A fitted model's guesses for real and hypothetical materials (not calculations)

crystal & space group & case & method & defect formation enthalpy ΔHf [eV] \\
\hline
TaYO4 & P2/c & neutral vacancy on the oxygen sublattice, O-rich limit & ML-DFT-r2SCAN & 6.32 \\
Ti2Y2O5Se2 & I4/mmm & neutral vacancy on the oxygen sublattice, O-rich limit & ML-r2SCAN+rVV10 & 5.70 \\
Fe2NiO4 & Fd-3m & neutral vacancy on the oxygen sublattice, O-rich limit & ML-r2SCAN+U & 4.26 \\
BaGe2O5 & Cccm & neutral O vacancy, O-rich & ML-DFT-r2SCAN & 3.53 \\
Na6CBr2 & C2/m & neutral vacancy on the bromine sublattice, Br-rich limit & ML-DFT-r2SCAN & 3.60 \\
Ga3MnCr3Ge2 & P-62m & neutral vacancy on the manganese sublattice, Mn-rich limit & ML-DFT-r2SCAN & 0.64 \\
SiCr3O4 & P-3m1 & neutral O vacancy, O-rich & ML-DFT-r2SCAN & 4.74 \\
SnAl4Se7 & Pc & neutral vacancy on the selenium sublattice, Se-rich limit & ML-r2SCAN+rVV10 & 2.80 \\
ZrGaLaSrO6 & Pc & neutral vacancy on the gallium sublattice, Ga-rich limit & ML-DFT-r2SCAN & 9.13 \\
Ta2Hf2B2C3 & P-3m1 & neutral vacancy on the carbon sublattice, C-rich limit & ML-DFT-r2SCAN & 1.09 \\
Nb2CoSr3O9 & P-3m1 & neutral vacancy on the oxygen sublattice, O-rich limit & ML-DFT-r2SCAN & 5.76 \\
CaY2Ru & P4/mmm & neutral Ca vacancy, Ca-rich & ML-DFT-r2SCAN & 1.24 \\